Q: What does ML-r²SCAN give for MgTiZn (space group P4/nmm)?
A: The C<sub>66</sub> is 47.7 GPa.

Q: What does ML-r²SCAN give for Na<sub>4</sub>TeO<sub>5</sub> (space group Aea2)?
A: The C<sub>66</sub> is 41.1 GPa.